compound	symmetry	theory	remark	result
ClPSe₂Sr₄	I4/mmm	ML-r²SCAN+SOC	-	energy separation of the spin-split valence bands 0.00 meV
Al₇CaLi₂Sr₂	R3̄m	ML-DFT (r2SCAN)	probably metallic, and in good metals electrons carry most of the heat	minimal lattice thermal conductivity (k_min) 0.97 W/mK